Estimates from a network trained on simulations for possibly hypothetical materials (not first-principles results)

Q: What does ML-r2SCAN with HSE06 band edges give for a Be vacancy (VBe) in Ag2BeGeS4 (No. 82) (at the chemical potential limit most favorable to the defect) (remark: further charges may be stable)?
A: The formation energy with the Fermi level at midgap is 0.58 eV.

Task: estimate the ML-r2SCAN with HSE06 band edges result for S incorporated on the O sublattice (SO) in KPO3 (No. 14) (at the chemical potential limit most favorable to the defect) (remark: further charges may be stable).
Answer: formation energy with the Fermi level at midgap 0.58 eV